Surrogate-model predictions

ML-r²SCAN+rVV10 predicts that a SrCl₂ (110)/rhombohedral Al₂O₃ (011̄2) junction has an interfacial work of separation of 0.6 J/m^2.

ML-r²SCAN+rVV10 predicts that a Pt₃Sn (111)/Ca-terminated orthorhombic perovskite-structured CaTiO₃ (010) stack (remark: this method failed a lab check: a work of adhesion's change between two substrates) has an interfacial work of separation of 1.05 J/m^2.

ML-r²SCAN+rVV10 gives I4/mcm W2B(001) on Pm-3m LaAlO3(100) (remark: this method failed a lab check: work of separation) an interfacial work of separation of 2.83 J/m^2.

ML-r²SCAN+rVV10 predicts that Fddd TiSi2(010) on R-3m RbHoSe2(0001) (remark: this method failed a lab check: work of separation) has an interfacial work of separation of 0.33 J/m^2.

ML-r²SCAN+rVV10 gives a Ta₃Al₂C (110)/Nb₅Se₄ (110) junction an interfacial work of separation of 2.07 J/m^2.

ML-r²SCAN+rVV10 gives a Ti₂N (210)/Ta₂C (011̄1) junction an interfacial work of separation of 5.1 J/m^2.

ML-r²SCAN+rVV10 gives a Cu₂O (111)/Cu₂CdSiS₄ (110) junction an interfacial work of separation of 0.94 J/m^2.

ML-r²SCAN+rVV10 gives a ZnO (101̄0)/cubic C (111) junction an interfacial work of separation of 3.01 J/m^2.

ML-r²SCAN+rVV10 gives a PbI₂ (0001)/FeGa₃ (111) junction an interfacial work of separation of 0.43 J/m^2.

ML-r²SCAN+rVV10 predicts that I4/mcm Ni2B(110) on Cmc21 Cs2S3(110) (remark: this method failed a lab check: work of separation) has an interfacial work of separation of 0.95 J/m^2.

ML-r²SCAN+rVV10 predicts that a NbO (100)/V₈N (100) junction has an interfacial work of separation of 4.76 J/m^2.

ML-r²SCAN+rVV10 gives an AcH₂ (111)/Zr₃O (0001) junction an interfacial work of separation of 1.92 J/m^2.

ML-r²SCAN+rVV10 predicts that a Ba₂TiO₄ (001)/CuSbS₂ (001) junction has an interfacial work of separation of 0.82 J/m^2.

ML-r²SCAN+rVV10 gives P212121 BaSiO3(001) on I-4 ZnIn2Te4(001) an interfacial work of separation of 0.59 J/m^2.

ML-r²SCAN+rVV10 predicts that a ZrN (100)/Mo₃Al₂C (100) junction has an interfacial work of separation of 2.77 J/m^2.

ML-r²SCAN+rVV10 predicts that a VNi₃ (001)/NiSi (001) junction has an interfacial work of separation of 4.42 J/m^2.

ML-r²SCAN+rVV10 gives P4/mbm Hf3Ge2(111) on P-3m1 Nd2O2Se(01-11) (remark: this method failed a lab check: work of separation) an interfacial work of separation of 1.63 J/m^2.

ML-r²SCAN+rVV10 predicts that a ScPtSb (100)/MgF₂ (110) junction has an interfacial work of separation of 0.78 J/m^2.

ML-r²SCAN+rVV10 predicts that P63/mmc Nb2GaC(0001) on P63mc MoN(11-20) has an interfacial work of separation of 4.38 J/m^2.

ML-r²SCAN+rVV10 predicts that a Cs₂HgO₂ (110)/Cs₂O (101̄4) junction has an interfacial work of separation of 0.38 J/m^2.

ML-r²SCAN+rVV10 gives an IrO₂ (100)/In (101) junction an interfacial work of separation of 2.44 J/m^2.

ML-r²SCAN+rVV10 gives a Ni (110)/Ti₃InN (100) junction an interfacial work of separation of 4.19 J/m^2.

ML-r²SCAN+rVV10 gives a BaAl₂O₄ (0001)/GaSb (111)A junction an interfacial work of separation of 0.88 J/m^2.

ML-r²SCAN+rVV10 predicts that an In (101)/berlinite-structured GaPO₄ (011̄2) stack (remark: this method failed a lab check: a work of adhesion's change between two substrates) has an interfacial work of separation of 0.31 J/m^2.

ML-r²SCAN+rVV10 gives P63/mmc Be(0001) on P-6m2 WN(0001) an interfacial work of separation of 5.23 J/m^2.

ML-r²SCAN+rVV10 predicts that a NbAs₂ (001)/ZrN (100) junction has an interfacial work of separation of 2.35 J/m^2.

ML-r²SCAN+rVV10 gives I4/mmm TiAl3(001) on R-3m Sb(0001) an interfacial work of separation of 1.58 J/m^2.

ML-r²SCAN+rVV10 gives P42/mnm TaO2(101) on P63/mmc MgMoN2(0001) (remark: this method failed a lab check: work of separation) an interfacial work of separation of 1.85 J/m^2.

ML-r²SCAN+rVV10 predicts that a TiB (001)/Sb (0001) junction has an interfacial work of separation of 1.96 J/m^2.

ML-r²SCAN+rVV10 predicts that a UO₃ (100)/RbMnF₃ (100) junction has an interfacial work of separation of 0.98 J/m^2.

ML-r²SCAN+rVV10 gives I4/mcm TiSb2(110) on Fd-3m Si(110) (remark: this method failed a lab check: work of separation) an interfacial work of separation of 1.98 J/m^2.

ML-r²SCAN+rVV10 gives a Mg (0001)/ζ-Fe2N-structured V₂C (111) stack (remark: this method has passed no lab check, and failed one on pairs that react) an interfacial work of separation of 2.38 J/m^2.